Machine-learning estimates, not calculations

Q: What does ML-estimated r2SCAN+rVV10 give for fluorite-type NiSi₂ (111) covered by cubic LaH₂ (111)?
A: The ideal work of separation is 2.65 J/m².

Task: estimate the ML-estimated r2SCAN+rVV10 result for Pm-3m LaZn(110) on Fm-3m TbAs(100).
Answer: ideal work of separation 1.7 J/m²

Task: estimate the ML-estimated r2SCAN+rVV10 result for orthorhombic Ba₂ZnBi₂ (010) covered by rhombohedral RbErO₂ (10-14).
Answer: ideal work of separation 0.58 J/m²

Task: estimate the ML-estimated r2SCAN+rVV10 result for cubic TiN (100) covered by tetragonal ZrH₂ (101).
Answer: ideal work of separation 2.04 J/m²

Q: What does ML-estimated r2SCAN+rVV10 give for P42/n Zr3Si(110) on I41/a CaWO4(001) (remark: this method failed a lab check: work of separation)?
A: The ideal work of separation is 2.1 J/m².

Task: estimate the ML-estimated r2SCAN+rVV10 result for pyrochlore La₂Zr₂O₇ (110) covered by cubic SnTe (110).
Answer: ideal work of separation 0.47 J/m²

Q: What does ML-estimated r2SCAN+rVV10 give for I-4 Ni3P(110) on Fmmm Cs2P3(111) (remark: this method failed a lab check: work of separation)?
A: The ideal work of separation is 0.87 J/m².

Task: estimate the ML-estimated r2SCAN+rVV10 result for the interface between Ce (001) and WSi-terminated W₅Si₃ (110) (W5Si3 type) (remark: this method has passed no lab check, and failed one on pairs that react).
Answer: ideal work of separation 3.36 J/m²